Surrogate-model predictions (not simulated directly)

Crystal & Space group & Case & Theory & Remark & Transition level above valence band (+1/0) [eV] \\
\hline
MgMo2O5 & Pbcn & Cl_{O} defect & ML-HSE06 hybrid DFT & further charges may be stable & 1.22 \\
Zn2OTe & Pna2_1 & V_{O} defect & ML-r2SCAN+rVV10 with HSE06 band edges & further charges may be stable & 0.65 \\
HfS2 & Pbca & V_{S} defect & ML-r2SCAN with HSE06 band edges & further charges may be stable & 1.90 \\
Lu2MgTe4 & Fd-3m & V_{Lu} defect & ML-r2SCAN+rVV10 with HSE06 band edges & further charges may be stable & 0.27 \\
AgIn2PSe2 & I-4m2 & interstitial H & ML-r2SCAN+rVV10 with HSE06 band edges & further charges may be stable & 0.86 \\
Na3NSeO3 & R3c & Hf_{N} defect & ML-HSE06 hybrid DFT & further charges may be stable & 2.88 \\
Cs3Sr3Al2P11 & Immm & P_{Al} defect & ML-HSE06 hybrid DFT & further charges may be stable & 0.75 \\
TiO2 & P4_2/mnm & Cr_{Ti} defect & ML-HSE06 hybrid DFT & further charges may be stable & 0.73 \\
In3TaSe4 & I-43m & F on Se's site & ML-HSE06 hybrid DFT & further charges may be stable & 1.48 \\
K2CaYbP2 & P-4m2 & P vacancy & ML-DD-RSH-CAM & further charges may be stable & 1.81 \\
Sr2MgZn6N6 & F222 & Al on Zn's site & ML-r2SCAN with HSE06 band edges & further charges may be stable & 1.78 \\
ZnP2 & P2_1/c & Ge_{P} defect & ML-DD-RSH-CAM & further charges may be stable & 0.13 \\
NbPtAl & F-43m & V_{Al} defect & ML-HSE06 hybrid DFT & further charges may be stable & 0.40 \\
AgPbB5O9 & P-1 & N_{O} defect & ML-HSE06 hybrid DFT & further charges may be stable & 0.36 \\
Ca15Al7In2GaP22 & P312 & Se on P's site & ML-r2SCAN with HSE06 band edges & further charges may be stable & 1.29 \\
Ba7SrPa4In4O24 & Fmmm & Ba_{In} defect & ML-r2SCAN with HSE06 band edges & further charges may be stable & 0.74 \\